All results below come from a machine-learned surrogate that estimates what the named method would give; none is a calculation or measurement. Some random noise has been added.

Evaluating the minimum segregation energy (interface minus semiconductor interior, at the most favourable site) for an interface between amorphous La2O3 and Si(001) containing Al at a site normally held by Si (remark: an idealized interface; a learned potential made the glass) with estimated r2SCAN gives -1.4 eV.
For a substitutional B atom and the S interstitial in adjacent positions in the silicon lattice, the pair binding strength (energy by which the neutral pair lies below its separate neutral constituents) expected from estimated HSE06 is 0.9 eV.
The short answer is that the estimated HSE06 binding energy for a single Hf interstitial and substitutional Ru on the Ga site on neighbouring sites in zinc-blende GaAs (remark: all defects neutral) is 1.7 eV.
Entry for Sb(0001) deposited over 1.0e15 H atoms per square centimetre on ilmenite-type MgTiO3(10-14) (remark: this method failed a lab check: a work of adhesion's change between two substrates): estimated r2SCAN+rVV10 relaxed adhesion energy (work per area to split the interface, minimized over which surface keeps the impurity) = 0.2 J/m².
Turning to substitutional Re on the Zr site as a nearest neighbour of one Co atom in an interstitial position in ZrO2, the estimated HSE06 neutral complex binding energy amounts to about 4.37 eV.
As for interstitial Li in the interfacial region of Rh/Si(111) (remark: an idealized interface), the interfacial segregation energy with estimated r2SCAN comes out at -1.0 eV.
In the estimated HSE06 description of Ti substituting for Si and Sr at a site normally held by Hf side by side in HfSiO4 (I41/amd), the neutral complex binding energy is about 0.5 eV.
Estimated relaxed interfacial work of separation for Ru-ended caesium chloride-type RuSi(111) covered first with 0.20 ML of N and then with Nb(110) (remark: not checked against measurements) (estimated r2SCAN): 3.4 J/m².
The table lists the estimated r2SCAN interface segregation energy (lowest-energy interface site minus semiconductor bulk site) for an interface between amorphous Hf0.5Zr0.5O1.45N0.36 and Si(001) containing Sn occupying one Si site (remark: an idealized interface; a learned potential made the glass) as -0.3 eV.
For the GdSi/SiGe(110) heterointerface hosting the Pd_i defect (remark: an idealized interface), the interface segregation energy expected from estimated r2SCAN is about -3.33 eV.
Q: What is the estimated r2SCAN relaxed separation work (lower of the values for leaving the impurity on the film or on the substrate) for the K(110)/Co2Si-type Ni2Si(100) interface after the addition of 1.2e15 atoms/cm² of Mg (remark: not checked against measurements)? A: 0.6 J/m².
The value we adopt for the estimated r2SCAN+rVV10 relaxed separation energy per unit area of Co(0001) on La2SiO5(100) (X1 oxyorthosilicate structure) with 5.7 H atoms per square nanometre between them (remark: this method failed a lab check: a work of adhesion's change between two substrates) is 0.92 J/m².
When an interface between amorphous Tb2O3 and Si(001) containing the Nb interstitial (remark: an idealized interface; a learned potential made the glass) is treated with estimated r2SCAN, the interfacial dopant segregation energy is -5.68 eV.
Applied to a vacant site bordered by one S and three P in substitutional positions in Ge, estimated HSE06 gives the total binding energy (energy released on assembling the neutral cluster from isolated neutral defects) as 6.96 eV.
What does estimated r2SCAN give for the dopant segregation energy of substitutional N on the Si site at the boundary between Si(110) and a film of Nb2Se3 (relaxed from COD 2107255) (remark: an idealized interface)? -2.3 eV.
Estimated HSE06 predicts the neutral complex binding energy for Br substituting for Ge next to substitutional Sc on the Ge site in SiGe to be 1.18 eV.
Property: binding energy (drop in energy from two distant neutral defects to one neutral pair); system: the nearest-neighbour configuration of the Nb_Ge substitutional defect and substitutional H on the Si site in SiGe, ordered as zinc blende (the real alloy is random); estimated HSE06 value: 2.77 eV.
